Surrogate-model predictions for possibly hypothetical materials

Compound & Functional & Remark & Work of separation per unit area [J m-2] \\
\hline
bcc Cr(110)/monoclinic NbAs$_{2}$(001) & ML-r2SCAN+rVV10 & this method failed a lab check & 3.98 \\
hexagonal Co(0001)/GaSe(0001) [P6$_{3}$/mmc] & ML-r2SCAN+rVV10 & this method failed a lab check & 0.74 \\
fcc Au(100)/rhombohedral GeSb$_{2}$Te$_{4}$(0001) & ML-r2SCAN+rVV10 & this method failed a lab check & 0.93 \\
hexagonal Ti(0001)/fcc Cu(110) & ML-r2SCAN+rVV10 & this method failed a lab check & 4.09 \\
Fm-3m GeTe(110) on Ccce AuSn4(010) & ML-r2SCAN+rVV10 & this method failed a lab check & 0.72 \\
P63/mmc Mg(10-11) on F-43m InP(100) & ML-r2SCAN+rVV10 & this method failed a lab check & 1.63 \\
P-421c Pd4Se(110) on F-43m SiGe(110) & ML-r2SCAN+rVV10 & this method failed a lab check & 3.62 \\
C2/m Ta2Te3(20-1) on P-3m1 TiSe2(0001) & ML-r2SCAN+rVV10 & this method failed a lab check & 0.29 \\
Fm-3m CaTe(100) on Pm-3m TbMg(110) & ML-r2SCAN+rVV10 & this method failed a lab check & 0.94 \\
cubic AlP(110)/PtSe$_{3}$(001) [P2$_{1}$/m] & ML-r2SCAN+rVV10 & this method failed a lab check & 0.41 \\
Fddd TiGe2(010) on P212121 BaSiO3(001) & ML-r2SCAN+rVV10 & this method failed a lab check & 0.66 \\
Fm-3m Mg2Si(111) on P63/mmc BN(0001) & ML-r2SCAN+rVV10 & this method failed a lab check & 0.32 \\
L12 CuAu$_{3}$(110)/monoclinic MgV$_{2}$O$_{6}$(001) & ML-r2SCAN+rVV10 & this method failed a lab check & 0.85 \\
bcc Li(110)/cubic ZnS(110) & ML-r2SCAN+rVV10 & this method failed a lab check & 1.46 \\
tetragonal TaO$_{2}$(100)/wurtzite-derived Zn$_{2}$PN$_{3}$(100) & ML-r2SCAN+rVV10 & this method failed a lab check & 0.94 \\
cubic SnTe(100)/cubic Si(100) & ML-r2SCAN+rVV10 & this method failed a lab check & 1.31 \\
monoclinic NbSe$_{3}$(001)/hexagonal Tm(10-11) & ML-r2SCAN+rVV10 & this method failed a lab check & 3.41 \\
L12 NbIr$_{3}$(111)/trigonal Nd$_{2}$O$_{2}$Se(0001) & ML-r2SCAN+rVV10 & this method failed a lab check & 1.85 \\
F-43m InAs(111)A on P-3m1 CaMg2Bi2(0001) & ML-r2SCAN+rVV10 & this method failed a lab check & 0.93 \\
P-3m1 SiTe2(01-11) on I4/mmm PbF4(001) & ML-r2SCAN+rVV10 & this method failed a lab check & 1.37 \\
orthorhombic BaPdS$_{2}$(010)/tetragonal Bi$_{2}$OS$_{2}$(001) & ML-r2SCAN+rVV10 & this method failed a lab check & 0.47 \\
P3121 BiPO4(10-10) on I-42d CuGaS2(110), fit 2 & ML-r2SCAN+rVV10 & this method failed a lab check & 0.50 \\
cubic CoAl(100)/Fe(100) [Fm-3m], coincidence cell 4 & ML-r2SCAN+rVV10 & this method failed a lab check & 5.94 \\
L12 NbRh$_{3}$(111)/fluorite-type HgF$_{2}$(111) & ML-r2SCAN+rVV10 & this method failed a lab check & 2.59 \\